A machine-learned model estimated all of the following values to approximate the stated functional; they are not calculations or measurements. Some random noise has been added.

The estimated HSE06 result for the pair stabilization energy (energy saved by combining two neutral defects into a neutral complex) of the Ni interstitial adjacent to Mo occupying one Ge site in Ge is 1.4 eV.
Estimated HSE06 predicts the pairwise binding energy for a single P atom replacing Y and substitutional Si on the Y site in adjacent positions in the Y2O3 lattice (remark: all defects neutral) to be about 1.50 eV.
Here the separation energy per unit area (after relaxation, impurity kept on the side that minimizes the energy) for the Au(111)/Ta-ended ε-Fe2N-type Ta2N(10-11) junction incorporating 9.9 atoms of Si per square nanometre (remark: not checked against measurements) is given by estimated r2SCAN as 1.4 J/m².
Here the relaxed work of separation for Pb(001) bonded to N-ended Ti3AlN(001) (antiperovskite structure) with O at 1.09 monolayer coverage in between (remark: not checked against measurements) is given by estimated r2SCAN as 0.01 J/m2.
The table lists the estimated HSE06 binding energy (energy released when two neutral defects form a neutral pair) for Sn on the B sublattice directly beside Ru at an interstitial site in BAs as about -0.03 eV.
As for a pair of adjacent defects in Hf0.5Zr0.5O2 in hafnia's polar orthorhombic form, with Hf and Zr in alternate (001) planes comprising the Sc_i defect and Al at a site normally held by Zr (remark: all defects neutral), the pair binding energy with estimated HSE06 comes out at 6.3 eV.
In this work, the neutral-pair binding energy (positive when the pair is more stable than its separate neutral parts) for In2O3 with the Na interstitial sitting right next to a single Si atom replacing O at the estimated HSE06 level is 0.6 eV.
According to estimated HSE06, the association energy (energy released on pairing, with all species neutral) for W at an interstitial site adjacent to Cr at a site normally held by Ge in SiGe, ordered as zinc blende (the real alloy is random) equals 2.38 eV.
For reference, the estimated HSE06 pair binding strength (energy by which the neutral pair lies below its separate neutral constituents) for the 1NN complex of a single Si vacancy with Sc substituting for Ge in SiGe (F-43m) is 3.1 eV.
